Estimates, from a fitted model

For each compound: ML-estimated band gap [eV]; ML-estimated highest phonon frequency [cm⁻¹]; ML-estimated room-temperature thermal conductivity [W/mK]; ML-estimated static relative permittivity; ML-estimated Debye characteristic temperature [K]
Sb$_2$Te$_{2.6}$Se$_{0.4}$ (space group R-3m) 0.30, 160, 1.06, 203, 170
KSn$_{0.3}$Ge$_{0.7}$Br$_3$ 2.5, 230, 0.381, 14.3, 140
Rb$_{0.96}$Cs$_{0.04}$TmS$_2$ 3.9, 280, 2.57, 10.3, 270
CaTb2S4 2.7, 330, 1.84, 15.8, 290
Cu2CdSn0.94Pb0.06S4 1.4, 350, 2.89, 11.4, 260
Cs$_{0.2}$Rb$_{0.8}$SmCdTe$_3$ (space group Cmcm) 1.7, 170, 0.70, 12.5, 140
Co$_{2.92}$In$_{0.08}$O$_4$ 1.5, 670, 9.6, 11.8, 520
TiAg$_3$NaTe$_4$ 1.3, 260, 0.58, 9.0, 130
BiNaSSe (space group R-3m) 0.8, 220, 0.82, 52, 230
Tb$_{0.2}$Dy$_{1.8}$EuO$_4$ 2.5, 580, 2.41, 16.8, 360
SrBrCl 6.7, 200, 1.10, 8.2, 210
TlH3B0.6C1.4S3 (space group P21/c) 2.8, 2900, 0.90, 8.5, 180
ZnHgTe4C4N4 2.5, 2200, 1.68, 8.2, 140
La$_3$Ag$_{0.82}$SnSe$_{0.7}$S$_{6.3}$ 2.3, 370, 0.82, 15.6, 260
Li0.02C1.98O3 3.8, 2200, 4.11, 3.69, 290
Ba0.95Sr0.05Te (space group Fm-3m) 3.3, 110, 3.10, 10.9, 170